Task: estimate the ML-DFT (r2SCAN) result for the (010) facet of Al10 B12 O41 Ra8 in P$\bar{1}$.
Answer: surface energy 0.87 J/m2

Q: What does ML-DFT (r2SCAN) give for the (001) surface of Ba3Mg2As4 in C2/m?
A: The work function is 2.94 eV.

Q: What does ML-DFT (r2SCAN) give for Ag4 Ge5 P4 Pt15 in P4/mmm?
A: The energy of formation is -0.34 eV/atom.

Task: estimate the ML-r²SCAN+rVV10 result for a-Si0.59H0.26N0.08La0.07 (2.081 g/cc) (remark: a learned potential made the glass).
Answer: formation energy -0.12 eV/atom

Task: estimate the ML-DFT (r2SCAN) result for intermetallic Zr$_2$Zn in C2/m.
Answer: shear modulus 39.6 GPa

Task: estimate the ML-r²SCAN+rVV10 result for a-P–In–O (22.4 at.% P, 8.7 at.% In and 68.9 at.% O) (remark: a learned potential made the glass).
Answer: density 3.46 g/cm³

Task: estimate the ML model of a learned potential result for amorphous S84Sr16 oxynitride with 20% N.
Answer: density 3.28 g/cm³

Q: What does ML-HSE06 + SOC give for the AlGaN (Al fraction 0.125)/MgZnO (Mg fraction 0.1875) interface on a (0001) In$_{0.125}$Ga$_{0.875}$N substrate (remark: this method failed a lab check)?
A: The hole barrier from the first layer into the second is 0.07 eV.

Task: estimate the ML-DFT (r2SCAN) result for the (012) surface of La2Pd5Cu5 in Pmmm.
Answer: work function 3.74 eV

Q: What does ML-r²SCAN+U give for the barium manganese fluoride Ba$_2$MnF$_7$ in P$\bar{1}$?
A: The shear modulus is 21.2 GPa.

Q: What does ML-r²SCAN+rVV10 give for the (100) surface of Zr2TeSe3 in C2/m (from the bulk band edges)?
A: The ionization energy is 5.45 eV.

Task: estimate the ML-DFT (r2SCAN) result for the (311) surface of Mg6ZrS8 in Fm-3m.
Answer: ionization energy 5.70 eV

Task: estimate the ML model of the study of adsorption in HSE06 (starting from r²SCAN's structures) result for the (01$\bar{1}$2) facet of titanium indium silicide Ti$_6$InSi in R3m.
Answer: adsorption energy of O by HSE06 -3.34 eV

Q: What does ML-hybrid DFT (HSE06) give for a vacant O site in Al1 As1 Ca1 O5 in C2/c (remark: further charges may be stable)?
A: The transition level above valence band (0/-1) is 4.55 eV.

Q: What does ML-DFT (r2SCAN) give for the (10$\bar{1}$1) facet of titanium lead oxide Ti$_2$PbO in P6$_3$/mmc?
A: The surface energy is 0.83 J/m2.

Task: estimate the ML-r²SCAN+U result for Na2HgCrCl7 in Imma (remark: without LO-TO splitting).
Answer: top optical phonon 346 cm-1

Q: What does ML-DFT (r2SCAN) give for Si (111) with a ScGe overlayer, with Ir segregated at the interface?
A: The interface energy is 0.00 J/m².

Q: What does ML-DFT (r2SCAN) give for As3 Te1 Th3 in R3c?
A: The plasma frequency is 1.65 eV.

Q: What does ML-DFT (r2SCAN) give for a crystalline HfN gate on amorphous SiO$_2$ (remark: a learned potential made the glass)?
A: The unrelaxed work of separation is 0.72 J/m².

Q: What does ML-r²SCAN+rVV10 give for the sodium lithium yttrium antimonide Na$_2$LiYSb$_2$ in Ibam?
A: The energy of formation is -0.83 eV/atom.

Task: estimate the ML-r²SCAN+rVV10 result for the strontium calcium carbide SrCa$_2$C$_{18}$ in Pmm2.
Answer: bulk modulus 126 GPa

Q: What does ML-DFT (r2SCAN) give for Cu1 Pd2 Te1 in P4/mmm?
A: The energy of formation is -0.13 eV/atom.

Q: What does ML-HSE06 + SOC give for the AlAsP (P fraction 0.8125)/AlP interface on a (001) GaAs substrate (remark: this method failed a lab check)?
A: The hole barrier from the first layer into the second is 0.08 eV.

Task: estimate the ML-DFT (r2SCAN) result for the nickel titanium molybdenum oxide NiTiMoO$_6$ in Pbcn.
Answer: electronic permittivity by r2SCAN 6.46